compound  symmetry  case  theory  remark  IP [eV]
monoclinic RuP4(010) slab  No. 15  from the bulk band edges  ML-DFT-HSE06  -  5.62
monoclinic SnC2O6(110) slab  No. 15  from the bulk band edges  ML-DFT-r2SCAN  -  8.38
Ba2CrS4  P21/m  (100) surface, from the bulk band edges  ML-DFT-HSE06  -  4.75
monoclinic C8H4ClBr2OK(001) slab  No. 14  from the bulk band edges  ML-r²SCAN+rVV10  -  5.35
RbSrMgBr5  C2/c  (100) surface, from the bulk band edges  ML-r²SCAN+rVV10  -  6.97
cubic perovskite RbSrF3(111) slab  -  from the bulk band edges  ML-DFT-r2SCAN  -  6.93
triclinic Nb2FeF12(001) slab  No. 2  from the bulk band edges  ML-DFT-HSE06  -  7.58
monoclinic MgZnGe2O6(100) slab  No. 15  from the bulk band edges  ML-DFT-HSE06  -  7.80
monoclinic Na2MgMn2O6(011) slab  No. 12  from the bulk band edges  ML-DFT-r2SCAN  -  5.59
CaNb2O3(AsO4)2  C2/c  (010) surface, from the bulk band edges  ML-DFT-HSE06  -  9.11
orthorhombic KLiO(041) slab  No. 64  from the bulk band edges  ML-DFT-HSE06  -  3.15
orthorhombic KAsO3(011) slab  No. 19  from the bulk band edges  ML-DFT-HSE06  -  7.50
orthorhombic BaZrS3(010) slab  No. 62  from the bulk band edges  ML-r²SCAN+rVV10  -  5.33
monoclinic Zn5O4F2(100) slab  No. 8  from the bulk band edges  ML-DFT-HSE06  -  7.67
tetragonal GaHSe(221) slab  No. 131  from the bulk band edges  ML-r²SCAN+rVV10  -  5.72
orthorhombic Ba3CoRu2O9(110) slab  No. 63  from the bulk band edges  ML-r²SCAN+U  -  4.06
monoclinic CuBi2Pb4AuS8(201) slab  No. 8  from the bulk band edges  ML-DFT-HSE06  -  5.16
orthorhombic Ga2SiO5(101) slab  No. 58  from the bulk band edges  ML-DFT-HSE06  -  8.88
orthorhombic Dy2ZnS4(013) slab  No. 62  from the bulk band edges  ML-r²SCAN+rVV10  4f levels left out  6.43
monoclinic Cu2Mn3O8(11-2) slab  No. 12  from the bulk band edges  ML-DFT-HSE06  -  7.78
tetragonal CdMn4O5(100) slab  No. 119  from the bulk band edges  ML-DFT-HSE06  -  5.05
tetragonal Al8In4Si4As7P5(103) slab  No. 121  from the bulk band edges  ML-r²SCAN+rVV10  -  5.18
monoclinic La3O3(O2)2(201) slab  No. 8  from the bulk band edges  ML-DFT-HSE06  -  5.83
half-Heusler LaPdBi(110) slab  -  from the bulk band edges  ML-DFT-HSE06  -  3.43
CsGaGeO4  P63  (10-10) surface, from the bulk band edges  ML-DFT-r2SCAN  -  6.74
monoclinic KLa2CuSe2S2(100) slab  No. 14  from the bulk band edges  ML-DFT-r2SCAN  -  4.22
monoclinic K2Ca2ZnSiTe2S4(10-1) slab  No. 3  from the bulk band edges  ML-DFT-r2SCAN  -  4.19
tetragonal In2SiSe(110) slab  No. 122  from the bulk band edges  ML-DFT-r2SCAN  -  5.17
triclinic C21H24O8S2(1-11) slab  No. 1  from the bulk band edges  ML-r²SCAN+rVV10  -  5.91
triclinic Sr2V2O7(100) slab  No. 2  from the bulk band edges  ML-DFT-HSE06  -  8.11
tetragonal Ca2FeO3F(101) slab  No. 129  from the bulk band edges  ML-DFT-HSE06  -  5.34
SrBiO2Br  Cmcm  (010) surface, from the bulk band edges  ML-DFT-HSE06  -  6.82